| crystal | space group | theory | DOS at E_F [per eV per atom] |
|---|---|---|---|
| CaAg4 | I4/m | ML-DFT (r2SCAN) | 0.319 |